Predictions of a model fitted to DFT for known or invented materials

crystal, symmetry, method, least unscreened plasma energy over polarisations [eV]
TaNbCr2Sb4Pt12, P-3m1, ML-DFT (r2SCAN), 1.74